Estimated by a model fitted to DFT

zinc-blende InP, O_P-V_In pair by surrogate HSE06 (remark: shallow levels aren't counted) -> 0/-1 thermodynamic level (from VBM) 0.43 eV
fluorite CaF2, single Y atom replacing Ca in the first coordination shell of Mg on the Ca sublattice by ML-predicted HSE06 -> binding energy (positive if they attract) (Mg_Ca(0) + Y_Ca(-1) → Mg_Ca–Y_Ca(-1)) 0.34 eV
monoclinic ZrO2, Ti_Zr-Co_i pair by ML-predicted HSE06 (remark: shallow levels aren't counted) -> transition level above valence band (+3/+2) 1.31 eV
MgO (Fm-3m), S on O's site next to Ti on Mg's site by estimated HSE06 (remark: shallow levels aren't counted) -> transition level above valence band (+1/0) 4.86 eV
Si2N2O (Cmc21), +1 state of Mo interstitial, orthorhombic by ML-predicted HSE06 -> hopping barrier for long-range diffusion 0.54 eV
wurtzite ZnO, nearest-neighbor pair of an In_Zn substitution and carbon replacing a zinc atom by surrogate HSE06 (remark: shallow levels aren't counted) -> position of the +3/+1 level above the VBM 1.74 eV
crystalline InGaZnO4, with Ga and Zn ordered in rows, nearest-neighbour configuration of one Re atom in place of a host Ga atom and the B-on-Ga substitution by ML-predicted HSE06 -> binding energy when E_F lies at the valence band's top 0.14 eV
beta-Ga2O3 (C2/m), Ca_Ga-Mn_Ga complex by ML-estimated HSE06 (remark: shallow levels aren't counted) -> transition level for +1/0 relative to the VBM 1.01 eV
β-Si3N4, Zn at a site normally held by Si next to a single Ca atom replacing Si by ML-predicted HSE06 -> fixed-charge binding energy (q = -2) 0.41 eV
silicon, Pt substituting for Si next to an extra Cr atom between lattice sites by ML-estimated HSE06 -> reaction energy gain for Pt_Si(-1) + Cr_i(+1) → Pt_Si–Cr_i(0) 1.33 eV
4H-SiC, complex of gallium substituting for silicon and tellurium replacing a silicon atom by ML-predicted HSE06 (remark: shallow levels aren't counted) -> location of ε(0/-1) above the valence band edge 2.72 eV
zinc-blende GaAs, vacancy on the As sublattice and a single Se atom replacing As on neighbouring sites by estimated HSE06 -> binding energy (positive if they attract) (Se_As(+1) + v_As(-1) → Se_As–v_As(0)) 0.55 eV
2H-WSe2 (P63/mmc), K interstitial adjacent to Sc occupying one W site by ML-HSE06 (remark: shallow levels aren't counted) -> ε(0/-1) above the valence band maximum 0.33 eV
rutile TiO2 (P42/mnm), 1NN complex of Se on the O sublattice with K substituting for Ti by surrogate HSE06 -> binding energy (positive if they attract) (K_Ti(-1) + Se_O(+4) → K_Ti–Se_O(+3)) 1.42 eV
diamond, K interstitial beside a B atom occupying a C site by estimated HSE06 -> binding energy for B_C(-1) + K_i(+1) → B_C–K_i(0) 1.24 eV
θ-Al2O3 (C2/m), one Li atom in place of a host Al atom paired with one H atom in an interstitial position at nearest-neighbour distance by estimated HSE06 -> binding energy (positive if they attract) (Li_Al(-2) + H_i(-1) → Li_Al–H_i(-3)) -0.87 eV
Hf0.5Zr0.5O2 in hafnia's polar orthorhombic form, with Hf and Zr in alternate (001) planes, substitutional Fe on the Hf sublattice next to Sb replacing a Hf atom by surrogate HSE06 -> pair binding energy for a Fermi level at the conduction band's bottom -0.21 eV
tetragonal SrTiO3, nearest-neighbour configuration of Mg at a site normally held by Ti and the Ba-on-Ti substitution by surrogate HSE06 -> pair binding energy at total charge +1 0.93 eV
rutile SnO2, Fe_Sn-V_Sn pair in charge state -3 by estimated r2SCAN -> kinetic barrier to long-range diffusion 2.73 eV
α-quartz SiO2, vacancy left by a missing Si atom immediately neighbouring Mg occupying one Si site by ML-HSE06 -> binding energy of the neutral pair 3.58 eV
rhombohedral LaAlO3, nitrogen atom occupying an oxygen site next to tin substituting for aluminum by ML-HSE06 (remark: shallow levels aren't counted) -> transition level above valence band (+4/+2) 1.03 eV
zinc-blende GaSb, Te on the Sb sublattice paired with the O_Sb substitutional defect at nearest-neighbour distance by estimated HSE06 -> neutral complex dissociation energy 0.93 eV
NiSi (Pnma), vacancy-mediated Sc_Ni (V_Ni partner), orthorhombic by ML-predicted r2SCAN -> migration barrier 2.41 eV
zinc-blende ZnSe (F-43m), extra, interstitial N atom beside Te at a Se site by ML-HSE06 -> binding energy when E_F lies at mid-gap 0.16 eV
bulk 2H-WS2, copper at a tungsten site paired with substitutional nitrogen on the sulfur sublattice by surrogate HSE06 (remark: shallow levels aren't counted) -> transition level below conduction band (-2/-3) 0.2 eV
HfSiO4 (I41/amd), Te on O's site next to Zr on Hf's site by surrogate HSE06 (remark: shallow levels aren't counted) -> transition level below conduction band (+2/+1) 5.39 eV
monoclinic HfO2 (P21/c), nearest-neighbour configuration of a single Nb atom replacing Hf and the C interstitial by ML-predicted HSE06 (remark: shallow levels aren't counted) -> thermodynamic +5/+3 level above the valence band 2.54 eV
hexagonal La2O3, S on O's site next to Sc on La's site by surrogate HSE06 (remark: shallow levels aren't counted) -> distance of the +4/+2 level below the conduction band 3.67 eV
ceria (CeO2), complex of a Cl_O substitution and a C atom at an interstitial site by surrogate HSE06 -> binding energy (positive if they attract) (between neutral defects) 1.01 eV
sphalerite (ZnS), As_Zn-I_S pair by surrogate HSE06 -> binding energy (positive if they attract) (As_Zn(+1) + I_S(+1) → As_Zn–I_S(+2)) -0.26 eV
NiSi2 (Fm-3m), Ca on the Si site paired with a Si vacancy, fluorite-type by ML-predicted r2SCAN -> diffusion barrier 2.03 eV
GaN (P63mc), mobile interstitial Cu in charge state +2, wurtzite by ML-predicted r2SCAN -> migration barrier 0.89 eV